Estimates, from a fitted model

For each compound: ML-estimated E_g [electron volts]; ML-estimated enthalpy of formation from the elements [eV/atom]
Eu2SnO4: 1.97, -2.84
Cs2ScCu3Te4: 1.43, -0.86
Cs2Cd0.07Hg5.93S7: 1.61, -0.53
CdGeSe4Sr: 2.45, -1.02
Nb1.5Sb0.5O5: 3.39, -2.50
Mg0.91Sn0.09O: 6.08, -2.93
Cs4PbBr0.08Cl5.92 [#167]: 4.40, -1.98
NiTm2PbS5: 1.06, -1.47
Co0.67S0.3Se1.7: 0.81, -0.35
CsLiMgS2: 4.33, -1.61
Bi1.2Sb0.8Se3: 0.80, -0.27
Ca2GeSb2: 0.52, -0.80
BeS4Y2: 3.07, -2.03
Na3GaBP3O9: 6.00, -2.42
BKSe2: 2.76, -0.73
Al0.68Mn0.32N: 2.96, -1.28